A fitted model's guesses for materials that may not exist (not simulated directly)

1. Ag(Sr) alloy at 600 K: ML-r2SCAN meta-GGA ΔG_seg at grain boundaries -0.9 eV